Predictions of a model fitted to DFT for possibly hypothetical materials (not first-principles results):

When Y2CaGe2 (P4/mbm) is calculated with ML-r²SCAN, the average speed of sound is 3.6 km s⁻¹. When LuHBr (R-3m) is calculated with ML-r²SCAN+rVV10, the average speed of sound is 1.8 km s⁻¹. We ran ML-r²SCAN on NbMnSi6 (P4/mmm) and found that its average speed of sound is 5.9 km s⁻¹. We ran ML-r²SCAN on TiNb4Ni5 (P4/mmm, tetragonal) and found that its average speed of sound is 3.1 km s⁻¹. We ran ML-r²SCAN+rVV10 on C4H3O2N2Cl (P2_1, monoclinic) and found that its average speed of sound is 2.2 km s⁻¹. We ran ML-r²SCAN on AgSnSiS4 (P3m1, trigonal) and found that its average speed of sound is 2.2 km s⁻¹. We ran ML-r²SCAN on Y2CuZn8 (P4/mmm, tetragonal) and found that its average speed of sound is 2.6 km s⁻¹. We ran ML-r²SCAN+rVV10 on Ca2LuTe3 (R-3m, rhombohedral) and found that its average speed of sound is 2.6 km s⁻¹.